# Neural-network predictions for real and hypothetical materials (not calculations)

Compound, Functional, Remark, Work of separation [J/m²]
WAg2S4 bilayer, ML-r2SCAN+rVV10, this method failed a lab check, 0.235
bilayer RhAgCl4, ML-r2SCAN+rVV10, this method failed a lab check, 0.238
bilayer SiAs2, ML-r2SCAN+rVV10, this method failed a lab check, 0.291
Nb2AgO4 bilayer, ML-r2SCAN+rVV10, this method failed a lab check, 0.432